| compound | space group | method | electronic density of states N(EF) with SO coupling [per eV per atom] |
|---|---|---|---|
| tetragonal intermetallic TaPt6Ga | #123 | ML-DFT (r2SCAN) | 0.171 |
| tetragonal intermetallic Pd4Zn2InCu | #123 | ML-DFT (r2SCAN) | 0.289 |